Formula	Space group	Method	Predicted band gap [eV]
Ru2IrO7	Pnma	ML-r2SCAN+rVV10	0.00
Ti2PdPtGa2	I-4m2	ML-r2SCAN meta-GGA	0.05
NiTa4Ge	P4/mcc, tetragonal	ML-r2SCAN meta-GGA	0.00
NaBiGeTe3	P3m1	ML-r2SCAN+rVV10	1.17